# Neural-network predictions for materials that may not exist (not first-principles results)

Task: estimate the ML-r2SCAN meta-GGA result for O9 Ta2 Zn4 in Pbcn.
Answer: electron mass (along c) 0.5 m_e

Task: estimate the ML-r2SCAN meta-GGA result for Ca1 Fe2 In6 P8 Sr6 in P1.
Answer: electron mass (along c) 1.3 m_e

Q: What does ML-r2SCAN meta-GGA give for Cl3 O9 Zn1 in P63?
A: The electron mass (along c) is 10 m_e.

Task: estimate the ML-r²SCAN+rVV10 result for Cl1 Hg1 I1 In1 in P-1.
Answer: electron mass (along c) 0.4 m_e

Task: estimate the ML-r2SCAN meta-GGA result for Rh1 S1 Se1 Tl1 in R3m.
Answer: electron mass (along c) 0.28 m_e

Q: What does ML-r2SCAN meta-GGA give for Cl4 La3 O4 Pu1 in Pmm2?
A: The electron mass (along c) is 10 m_e.

Q: What does ML-r²SCAN+rVV10 give for CsK2BiI3Br3 in P21?
A: The electron mass (along c) is 1.2 m_e.

Q: What does ML-r²SCAN+rVV10 give for La2 Se4 Sn1 in Pnma?
A: The electron mass (along c) is 1.7 m_e.